formula & symmetry & case & method & remark & result \\
\hline
Mn$_9$ZnGe$_2$Pd$_6$Ru$_6$Rh$_{12}$(11$\bar{2}$) slab & No. 8 & - & ML-r2SCAN & - & work function φ 4.7 eV \\
CdTe/CdS heterostructure, coherently strained to (001)-oriented CdTe & - & - & ML-HSE06+SOC & this method failed a lab check & E$_v$(CdTe) - E$_v$(CdS) 0.7 eV \\
Ba$_8$Cr$_2$N & No. 12 & - & ML-r2SCAN+rVV10 & - & ω$_p$ 1.2 eV \\
CuSeS & No. 31 & - & ML-r2SCAN & - & direction-averaged coefficient of linear thermal expansion (CLTE) at 300 K 15 ×10⁻⁶ K⁻¹ \\
Sr2CaAl2As4 & C2/m & Co on Al's site, in the growth that favours it most & ML-r2SCAN+rVV10 with HSE06 band edges & further charges may be stable & ΔH$_f$ (E$_F$ = E$_{VBM}$ + E$_g$/2) 0.7 eV \\
Zr$_3$MnIr$_2$(111) slab & No. 65 & - & ML-r2SCAN & - & work function φ 3.6 eV \\
Li$_2$MgCl$_5$ & No. 15 & - & ML-r2SCAN+U & - & hole effective mass 4 m_e \\
Al solute in Pt at 400 K & - & - & ML-r2SCAN & - & GB segregation free energy 0.0 eV \\
YSc$_3$Se$_6$ & No. 2 & - & ML-r2SCAN+rVV10 & - & K$_0$ 55 GPa \\
Mg$_3$SiO & No. 62 & Mg_Si + Si_Mg antisite pair, charge: 0 & ML-r2SCAN & - & formation energy of a close antisite pair 5.1 eV \\
SnTe(110) [Fm$\bar{3}$m] on top of CaAgAs(10$\bar{1}$0) [P$\bar{6}$2m] & - & - & ML-r2SCAN+rVV10 with HSE06 band edges & - & E$_v$(SnTe) - E$_v$(CaAgAs) -0.2 eV \\
GaSb/In$_{0.1875}$Al$_{0.8125}$As$_{0.5}$Sb$_{0.5}$ heterostructure, coherently strained to (110)-oriented GaSb & - & - & ML-HSE06+SOC & this method failed a lab check & E$_v$(GaSb) - E$_v$(In$_{0.1875}$Al$_{0.8125}$As$_{0.5}$Sb$_{0.5}$) 0.6 eV \\